Surrogate-model predictions

Compound  Functional  Remark  Ideal work of separation [J/m2]
Fm-3m ScSb(100) on Pnma CoB(001)  estimated r²SCAN+rVV10  -  2.48
Ce(111) on N-ended Ta2N(0001) (ε-Fe2N structure)  estimated r²SCAN+rVV10  this method has passed no lab check, and failed one on pairs that react  3.49
I4/mmm TaNi2(110) covered by P6/mmm SrPd5(10-10)  estimated r²SCAN+rVV10  -  4.28
P6_3/mmc V2AlC(0001) covered by P-62m Pt2Ge(10-11)  estimated r²SCAN+rVV10  -  4.67
Pm-3m Ni3Si(111) on P42/mnm MoO2(100)  estimated r²SCAN+rVV10  -  1.28
P-3m1 CaCd2P2(0001) covered by Im-3m W(111)  estimated r²SCAN+rVV10  this method failed a lab check: work of separation  3.26
P2_1/c Co2Al9(001) covered by P6/mmm AlB2(10-12)  estimated r²SCAN+rVV10  -  3.4
R-3m RbPrSe2(10-14) covered by Pm-3m FeCo(110)  estimated r²SCAN+rVV10  this method failed a lab check: work of separation  1.39
P4_2/mnm SnO2(100) covered by Pm-3m LaZn(110)  estimated r²SCAN+rVV10  this method failed a lab check: work of separation  3.37
Fm-3m Mg2Sn(110) covered by I4/mcm Mo5Si3(110)  estimated r²SCAN+rVV10  this method failed a lab check: work of separation  2.15
Fm-3m Pd(100) on Fm-3m HoS(100)  estimated r²SCAN+rVV10  -  2.91
P6_3/mmc Ta4AlC3(0001) covered by Pm-3m Cu3Au(100)  estimated r²SCAN+rVV10  -  4.48